Surrogate-model predictions

ML-predicted r²SCAN+rVV10 run on P6_3mc InN(0001)A grown on R-3m BaNiF6(11-20) finished: work of separation = 2.28 J/m²
ML-predicted r²SCAN+rVV10 run on R-3m Sr3V2O8(01-12) grown on Pbca ZnAs(001) finished: work of separation = 0.76 J/m²